# Neural-network predictions for known or invented materials (not calculations)

When WCoSi (P-62m) is calculated with ML-r2SCAN, the longitudinal sound speed is 6.2 km/s.